Estimated by a model fitted to DFT

{"formula": "P6/mmm TaB2(10-12) on F-43m LiAlSi(110)", "xc": "ML-predicted r²SCAN+rVV10", "remark": "this method failed a lab check: work of separation", "interface separation energy [J/m²]": 2.49}
{"formula": "P63/mmc Er(10-10) on P21/c TaON(100)", "xc": "ML-predicted r²SCAN+rVV10", "remark": "this method failed a lab check: work of separation", "interface separation energy [J/m²]": 3.12}
{"formula": "ZnWO4 (010) [P2/c]/AlGaN2 (010) [Pmc21] [wurtzite (10-10)]", "xc": "ML-predicted r²SCAN+rVV10", "interface separation energy [J/m²]": 1.78}
{"formula": "P63/mmc Co(10-10) on I-42d CuAlSe2(110)", "xc": "ML-predicted r²SCAN+rVV10", "remark": "this method failed a lab check: work of separation", "interface separation energy [J/m²]": 1.67}